Calculated results with some random noise added

According to approximate DFT-HSE06, a vacant Ga site complexed with a substitutional Ca impurity at the Ga site in GaN (remark: Ca_Ga–v_Ga(-4) may not be converged; Ca_Ga–v_Ga can rearrange into a lower defect) has a binding energy (positive if they attract) (Ca_Ga(-1) + v_Ga(-3) → Ca_Ga–v_Ga(-4)) of -1.2 eV.

At the approximate DFT-HSE06 level, migration of the Br interstitial in BN [F-43m] (zinc-blende, -1 charge state) shows a migration barrier (in all three dimensions) of 4.08 eV.